ML estimates for real and hypothetical materials.

Task: estimate the ML model of a dielectric-dependent hybrid + SOC result for β-Al0.5In0.25Ga1.25O3/β-Al1.5Ga0.5O3 on β-AlIn0.25Ga0.75O3(−201) (remark: this method failed a lab check).
Answer: valence band offset ΔE_v (positive if lower in β-Al₁.₅Ga₀.₅O₃) 0.55 eV

Q: What does an ML model of a dielectric-dependent hybrid + SOC give for β-Al1.5In0.5O3/β-Ga2O3 on β-Ga2O3(−201) (remark: this method failed a lab check)?
A: The valence band offset ΔE_v (positive if lower in β-Ga₂O₃) is -0.05 eV.

Task: estimate the ML model of a dielectric-dependent hybrid + SOC result for a NaSbO₃/SrₓPb₁₋ₓZrO₃ (x = 0.5) heterostructure (substrate: SrHfO₃(001)) (remark: this method failed a lab check).
Answer: valence band offset ΔE_v (positive if lower in Sr₀.₅Pb₀.₅ZrO₃) -1.27 eV

Task: estimate the ML model of a dielectric-dependent hybrid + SOC result for a SrₓCa₁₋ₓSnO₃ (x = 0.5)/SrₓPb₁₋ₓZrO₃ (x = 0.5) heterostructure (substrate: BiGa₀.₇₅In₀.₂₅O₃(001)) (remark: this method failed a lab check).
Answer: valence band offset ΔE_v (positive if lower in Sr₀.₅Pb₀.₅ZrO₃) -1.77 eV

Q: What does an ML model of a dielectric-dependent hybrid + SOC give for a PbTiO₃/KTaₓSb₁₋ₓO₃ (x = 0.75) heterostructure (substrate: NaNbO₃(001)) (remark: this method failed a lab check)?
A: The valence band offset ΔE_v (positive if lower in KTa₀.₇₅Sb₀.₂₅O₃) is 1.68 eV.

Q: What does an ML model of a dielectric-dependent hybrid + SOC give for Sr0.5Ca0.5Hf0.25Sn0.75O3/PbTiO3 on SrTiO3(001) (remark: this method failed a lab check)?
A: The valence band offset ΔE_v (positive if lower in PbTiO₃) is -1.86 eV.

Task: estimate the ML model of a dielectric-dependent hybrid + SOC result for a LaScO₃/LaScₓY₁₋ₓO₃ (x = 0.75) heterostructure (substrate: SrHfO₃(001)) (remark: this method failed a lab check).
Answer: valence band offset ΔE_v (positive if lower in LaSc₀.₇₅Y₀.₂₅O₃) 0.00 eV

Task: estimate the ML model of a dielectric-dependent hybrid + SOC result for a β-Al₀.₇₅In₀.₅Ga₀.₇₅O₃/β-(AlₓGa₁₋ₓ)₂O₃ (x = 0.25) heterostructure (substrate: β-Al₀.₂₅Ga₁.₇₅O₃(2̄01)) (remark: this method failed a lab check).
Answer: valence band offset ΔE_v (positive if lower in β-Al₀.₅Ga₁.₅O₃) 0.34 eV

Q: What does an ML model of a dielectric-dependent hybrid + SOC give for a PbZrO₃/BaₓPb₁₋ₓTiO₃ (x = 0.5) heterostructure (substrate: SrSnO₃(001)) (remark: this method failed a lab check)?
A: The valence band offset ΔE_v (positive if lower in Ba₀.₅Pb₀.₅TiO₃) is 0.13 eV.

Task: estimate the ML model of a dielectric-dependent hybrid + SOC result for a KNbO₃/YScₓIn₁₋ₓO₃ (x = 0.5) heterostructure (substrate: Ca₀.₅Pb₀.₅HfO₃(001)) (remark: this method failed a lab check).
Answer: valence band offset ΔE_v (positive if lower in YSc₀.₅In₀.₅O₃) 0.32 eV

Task: estimate the ML model of a dielectric-dependent hybrid + SOC result for a Sr₀.₅Pb₀.₅Hf₀.₅Ti₀.₅O₃/PbHfO₃ heterostructure (substrate: PbHf₀.₇₅Ti₀.₂₅O₃(001)) (remark: this method failed a lab check).
Answer: valence band offset ΔE_v (positive if lower in PbHfO₃) -0.01 eV

Q: What does an ML model of a dielectric-dependent hybrid + SOC give for a β-(AlₓGa₁₋ₓ)₂O₃ (x = 0.125)/β-(InₓGa₁₋ₓ)₂O₃ (x = 0.25) heterostructure (substrate: β-Al₀.₇₅Ga₁.₂₅O₃(2̄01)) (remark: this method failed a lab check)?
A: The valence band offset ΔE_v (positive if lower in β-In₀.₅Ga₁.₅O₃) is -0.39 eV.

Q: What does an ML model of a dielectric-dependent hybrid + SOC give for a β-Al₀.₂₅In₀.₂₅Ga₁.₅O₃/β-(AlₓGa₁₋ₓ)₂O₃ (x = 0.75) heterostructure (substrate: β-Al₁.₂₅Ga₀.₇₅O₃(010)) (remark: this method failed a lab check)?
A: The valence band offset ΔE_v (positive if lower in β-Al₁.₅Ga₀.₅O₃) is 0.22 eV.

Q: What does an ML model of a dielectric-dependent hybrid + SOC give for a SrTiO₃/SrₓPb₁₋ₓSnO₃ (x = 0.5) heterostructure (substrate: Sr₀.₅Pb₀.₅Zr₀.₇₅Ti₀.₂₅O₃(001)) (remark: this method failed a lab check)?
A: The valence band offset ΔE_v (positive if lower in Sr₀.₅Pb₀.₅SnO₃) is -0.01 eV.

Task: estimate the ML model of a dielectric-dependent hybrid + SOC result for a LaLuO₃/NaTaO₃ heterostructure (substrate: SrHfO₃(001)) (remark: this method failed a lab check).
Answer: valence band offset ΔE_v (positive if lower in NaTaO₃) 0.22 eV

Task: estimate the ML model of a dielectric-dependent hybrid + SOC result for K0.5Na0.5NbO3/LaAl0.5Sc0.5O3 on SrTiO3(001) (remark: this method failed a lab check).
Answer: valence band offset ΔE_v (positive if lower in LaAl₀.₅Sc₀.₅O₃) 0.05 eV

Task: estimate the ML model of a dielectric-dependent hybrid + SOC result for SrGeO3/Ca0.5Pb0.5SnO3 on LaScO3(001) (remark: this method failed a lab check).
Answer: valence band offset ΔE_v (positive if lower in Ca₀.₅Pb₀.₅SnO₃) -0.46 eV

Q: What does an ML model of a dielectric-dependent hybrid + SOC give for a β-(InₓGa₁₋ₓ)₂O₃ (x = 0.125)/β-Al₁.₂₅In₀.₂₅Ga₀.₅O₃ heterostructure (substrate: β-Al₀.₇₅In₀.₅Ga₀.₇₅O₃(010)) (remark: this method failed a lab check)?
A: The valence band offset ΔE_v (positive if lower in β-Al₁.₂₅In₀.₂₅Ga₀.₅O₃) is 0.11 eV.

Task: estimate the ML model of a dielectric-dependent hybrid + SOC result for a NaNbₓSb₁₋ₓO₃ (x = 0.75)/PbTiO₃ heterostructure (substrate: Ba₀.₅Pb₀.₅Ti₀.₂₅Ge₀.₇₅O₃(001)) (remark: this method failed a lab check).
Answer: valence band offset ΔE_v (positive if lower in PbTiO₃) -1.44 eV

Task: estimate the ML model of a dielectric-dependent hybrid + SOC result for a NaNbO₃/CaZrO₃ heterostructure (substrate: NdGaO₃(001)) (remark: this method failed a lab check).
Answer: valence band offset ΔE_v (positive if lower in CaZrO₃) 0.21 eV

Q: What does an ML model of a dielectric-dependent hybrid + SOC give for an YₓBi₁₋ₓScO₃ (x = 0.5)/LaGaₓSc₁₋ₓO₃ (x = 0.5) heterostructure (substrate: BaTiO₃(001)) (remark: this method failed a lab check)?
A: The valence band offset ΔE_v (positive if lower in LaGa₀.₅Sc₀.₅O₃) is 0.94 eV.

Q: What does an ML model of a dielectric-dependent hybrid + SOC give for a β-AlₓIn₁₋ₓGaO₃ (x = 0.75)/β-(AlₓGa₁₋ₓ)₂O₃ (x = 0.75) heterostructure (substrate: β-Ga₂O₃(2̄01)) (remark: this method failed a lab check)?
A: The valence band offset ΔE_v (positive if lower in β-Al₁.₅Ga₀.₅O₃) is 0.42 eV.

Q: What does an ML model of a dielectric-dependent hybrid + SOC give for a β-Al₀.₂₅In₀.₂₅Ga₁.₅O₃/β-(AlₓGa₁₋ₓ)₂O₃ (x = 0.625) heterostructure (substrate: β-Lu₂Se₃(010)) (remark: this method failed a lab check)?
A: The valence band offset ΔE_v (positive if lower in β-Al₁.₂₅Ga₀.₇₅O₃) is 0.13 eV.

Q: What does an ML model of a dielectric-dependent hybrid + SOC give for a β-(AlₓGa₁₋ₓ)₂O₃ (x = 0.375)/β-Al₁.₅In₀.₂₅Ga₀.₂₅O₃ heterostructure (substrate: β-Al₀.₅In₀.₂₅Ga₁.₂₅O₃(010)) (remark: this method failed a lab check)?
A: The valence band offset ΔE_v (positive if lower in β-Al₁.₅In₀.₂₅Ga₀.₂₅O₃) is 0.23 eV.

Q: What does an ML model of a dielectric-dependent hybrid + SOC give for a β-Al₀.₂₅In₀.₅Ga₁.₂₅O₃/β-Ga₂O₃ heterostructure (substrate: β-Ga₂O₃(2̄01)) (remark: this method failed a lab check)?
A: The valence band offset ΔE_v (positive if lower in β-Ga₂O₃) is 0.37 eV.

Q: What does an ML model of a dielectric-dependent hybrid + SOC give for a SrGeO₃/AgTaO₃ heterostructure (substrate: PrScO₃(001)) (remark: this method failed a lab check)?
A: The valence band offset ΔE_v (positive if lower in AgTaO₃) is -0.26 eV.

Task: estimate the ML model of a dielectric-dependent hybrid + SOC result for a CaₓPb₁₋ₓZrO₃ (x = 0.5)/PbZrₓTi₁₋ₓO₃ (x = 0.25) heterostructure (substrate: SrGeO₃(001)) (remark: this method failed a lab check).
Answer: valence band offset ΔE_v (positive if lower in PbZr₀.₂₅Ti₀.₇₅O₃) 0.13 eV

Task: estimate the ML model of a dielectric-dependent hybrid + SOC result for a NaSbO₃/SrZrO₃ heterostructure (substrate: KNbO₃(001)) (remark: this method failed a lab check).
Answer: valence band offset ΔE_v (positive if lower in SrZrO₃) -0.21 eV

Task: estimate the ML model of a dielectric-dependent hybrid + SOC result for CaZrO3/KTa0.75Nb0.25O3 on CaZrO3(001) (remark: this method failed a lab check).
Answer: valence band offset ΔE_v (positive if lower in KTa₀.₇₅Nb₀.₂₅O₃) -0.39 eV

Task: estimate the ML model of a dielectric-dependent hybrid + SOC result for a SrZrO₃/KTaO₃ heterostructure (substrate: KTa₀.₅Nb₀.₅O₃(001)) (remark: this method failed a lab check).
Answer: valence band offset ΔE_v (positive if lower in KTaO₃) -0.24 eV

Task: estimate the ML model of a dielectric-dependent hybrid + SOC result for a β-Al₁.₂₅In₀.₅Ga₀.₂₅O₃/β-(AlₓGa₁₋ₓ)₂O₃ (x = 0.375) heterostructure (substrate: β-AlGaO₃(001)) (remark: this method failed a lab check).
Answer: valence band offset ΔE_v (positive if lower in β-Al₀.₇₅Ga₁.₂₅O₃) 0.08 eV

Q: What does an ML model of a dielectric-dependent hybrid + SOC give for a Ba₀.₅Sr₀.₅Zr₀.₂₅Hf₀.₇₅O₃/SrHfO₃ heterostructure (substrate: BaSnO₃(001)) (remark: this method failed a lab check)?
A: The valence band offset ΔE_v (positive if lower in SrHfO₃) is 0.04 eV.